Compound  Space group  Theory  Birefringence Δn at 589 nm
CdCl₆KLi₂Na  P1̄  ML-r2SCAN shifted to the HSE06 gap  0.0118